Machine-learning estimates, not calculations

At the surrogate r2SCAN+rVV10 level, hexagonal NbB2(0001) with a trigonal Ti3O(0001) overlayer shows an interfacial work of separation of 8.1 J/m^2. At the surrogate r2SCAN+rVV10 level, Fd-3m YIr2(100) on P-4m2 Ga2AsP(001) [zincblende (100)] (remark: this method failed a lab check: work of separation) shows an interfacial work of separation of 3.4 J/m^2. According to surrogate r2SCAN+rVV10, tetragonal BaNb4O6(100) with a tetragonal Zr3Te(110) overlayer has an interfacial work of separation of 3.4 J/m^2. At the surrogate r2SCAN+rVV10 level, Fm-3m Ag(110) on Immm Na2PtO2(011) (remark: this method failed a lab check: work of separation) shows an interfacial work of separation of 0.7 J/m^2. At the surrogate r2SCAN+rVV10 level, α-CdP2(100) with a rhombohedral MgTiO3(01-12) overlayer shows an interfacial work of separation of 0.9 J/m^2. According to surrogate r2SCAN+rVV10, P-3m1 MgBe2N2(0001) on Fm-3m HgF2(111) has an interfacial work of separation of 1.6 J/m^2. According to surrogate r2SCAN+rVV10, Pnma PdGe(101) on Fm-3m Pt(111) has an interfacial work of separation of 3.6 J/m^2. At the surrogate r2SCAN+rVV10 level, tetragonal KGa3(112) with a cubic MgAg(100) overlayer (remark: this method failed a lab check: work of separation) shows an interfacial work of separation of 1.4 J/m^2. According to surrogate r2SCAN+rVV10, X1-La2SiO5(10-1) with a cubic TiCoSb(110) overlayer has an interfacial work of separation of 1.5 J/m^2. According to surrogate r2SCAN+rVV10, tetragonal MnF2(110) with a cubic FeCo(110) overlayer (remark: this method failed a lab check: work of separation) has an interfacial work of separation of 0.9 J/m^2. At the surrogate r2SCAN+rVV10 level, C2/m Ni3Sn4(100) on Fd-3m Si(110) (remark: this method failed a lab check: work of separation) shows an interfacial work of separation of 3 J/m^2. According to surrogate r2SCAN+rVV10, tetragonal Mo2B(211) with a hexagonal Nb2AlC(0001) overlayer has an interfacial work of separation of 5.5 J/m^2. According to surrogate r2SCAN+rVV10, I41/amd WB(001) on I-42d CuBS2(103) (remark: this method failed a lab check: work of separation) has an interfacial work of separation of 1.4 J/m^2. According to surrogate r2SCAN+rVV10, Pm-3m TiIr3(110) on I-4 ZnGa2Se4(100) (remark: this method failed a lab check: work of separation) has an interfacial work of separation of 1.9 J/m^2. According to surrogate r2SCAN+rVV10, hexagonal ZnO(11-20) with a WC-type ZrTe(10-10) overlayer (remark: this method failed a lab check: work of separation) has an interfacial work of separation of 0.8 J/m^2. At the surrogate r2SCAN+rVV10 level, Ta(110)/α-cristobalite-type SiO2(111) (remark: this method failed a lab check: a work of adhesion's change between two substrates) shows an interfacial work of separation of 1.4 J/m^2. At the surrogate r2SCAN+rVV10 level, tetragonal Sn(110) with a bcc Na(100) overlayer shows an interfacial work of separation of 1.1 J/m^2. At the surrogate r2SCAN+rVV10 level, Fd-3m YIr2(110) on Pnma LaGaO3(100) (remark: this method failed a lab check: work of separation) shows an interfacial work of separation of 2.7 J/m^2. According to surrogate r2SCAN+rVV10, Os(0001)/SnO2(110) (remark: this method failed a lab check: a work of adhesion's change between two substrates) has an interfacial work of separation of 2 J/m^2. According to surrogate r2SCAN+rVV10, Zn(0001)/VB(101) (remark: this method has passed no lab check, and failed one on pairs that react) has an interfacial work of separation of 2.8 J/m^2. At the surrogate r2SCAN+rVV10 level, Cu(111)/Zr-terminated CaZrO3(010) (remark: this method failed a lab check: a work of adhesion's change between two substrates) shows an interfacial work of separation of 1.3 J/m^2. According to surrogate r2SCAN+rVV10, I-42d CdGeAs2(100) on P42/mnm GeO2(110) has an interfacial work of separation of 0.8 J/m^2. At the surrogate r2SCAN+rVV10 level, tetragonal AgLaOS(102) with a cubic LaS(100) overlayer (remark: this method failed a lab check: work of separation) shows an interfacial work of separation of 1.4 J/m^2. At the surrogate r2SCAN+rVV10 level, Cmmm Ta5B6(010) on Pnma CoB(110) shows an interfacial work of separation of 4.9 J/m^2.